Estimated by a model fitted to DFT

a film of Ta$_{6}$S(001) on Mo$_{5}$Ge$_{3}$(101) was studied in ML-predicted r²SCAN+rVV10, where its work of interfacial separation equals 4.96 J/m2. Within ML-predicted r²SCAN+rVV10, a film of BST50(100) [perovskite (110)] on calcium metaniobate (100) is found to have a work of interfacial separation of 0.96 J/m2. a film of trigonal germanium dioxide (10$\bar{1}$1) on barium fluoride (110) was studied in ML-predicted r²SCAN+rVV10, where its work of interfacial separation equals 0.93 J/m2. Within ML-predicted r²SCAN+rVV10, Cmcm BaPd(010) on Pnma GdGaO3(100) (remark: this method failed a lab check: work of separation) is found to have a work of interfacial separation of 0.85 J/m2. Within ML-predicted r²SCAN+rVV10, a film of YGa$_{2}$(10$\bar{1}$1) on dysprosium chloride (021) (remark: this method failed a lab check: work of separation) is found to have a work of interfacial separation of 0.6 J/m2. a film of Gd$_{2}$BiO$_{2}$(101) on indium monoselenide (0001) [P$\bar{6}$m2] was studied in ML-predicted r²SCAN+rVV10 (remark: this method failed a lab check: work of separation), where its work of interfacial separation equals 0.63 J/m2. Within ML-predicted r²SCAN+rVV10, a film of ScNi$_{2}$(110) on magnesium(0001) is found to have a work of interfacial separation of 2.64 J/m2. a film of LiGa(111) on ceria(111) was studied in ML-predicted r²SCAN+rVV10 (remark: this method failed a lab check: work of separation), where its work of interfacial separation equals 1.28 J/m2. Within ML-predicted r²SCAN+rVV10, a film of barium selenide (100) on indium(I) bromide (010) is found to have a work of interfacial separation of 0.48 J/m2. Within ML-predicted r²SCAN+rVV10, Ce(111) on Si-ended La2SiO5(010) (X1 oxyorthosilicate structure) (remark: this method failed a lab check: a work of adhesion's change between two substrates) is found to have a work of separation (WoS) of 1.28 J/m2. a film of tungsten disilicide (101) on potassium chloride (110) was studied in ML-predicted r²SCAN+rVV10 (remark: this method failed a lab check: work of separation), where its work of interfacial separation equals 0.37 J/m2. Within ML-predicted r²SCAN+rVV10, Pm-3m CoGa(110) on P63/mmc SrIn2P2(0001) (remark: this method failed a lab check: work of separation) is found to have a work of interfacial separation of 2.12 J/m2. Within ML-predicted r²SCAN+rVV10, Pm-3m Ni3Si(110) on I41md TaP(103) is found to have a work of interfacial separation of 3.97 J/m2. a film of Hf$_{3}$Te$_{2}$(001) on Ir$_{3}$Si$_{4}$(100) was studied in ML-predicted r²SCAN+rVV10, where its work of interfacial separation equals 0.88 J/m2. Within ML-predicted r²SCAN+rVV10, Cmcm V2B3(010) on Fm-3m CsH(100) (remark: this method failed a lab check: work of separation) is found to have a work of interfacial separation of 0.84 J/m2. Within ML-predicted r²SCAN+rVV10, a film of SmRh(100) on LaZn(110) is found to have a work of interfacial separation of 3.14 J/m2.